# Learned estimates of DFT results for known or invented materials (not calculations)

Formula & Theory & Remark & Schottky barrier Φ_n [eV] \\
\hline
tetragonal YSi2 (001)/OsAs2 (101) & ML-r2SCAN+rVV10 with HSE06 band edges & this method failed a lab check & 0.61 \\
TmTl (100)/ZnPtF6 (01-12) & ML-r2SCAN+rVV10 with HSE06 band edges & this method failed a lab check; 4f levels left out & 1.06 \\
ThSe (100)/Bi2Te3 (0001) & ML-r2SCAN+rVV10 with HSE06 band edges & this method failed a lab check & -0.95 \\
CuTe (001)/cubic CdS (110) & ML-r2SCAN+rVV10 with HSE06 band edges & this method failed a lab check & 0.51 \\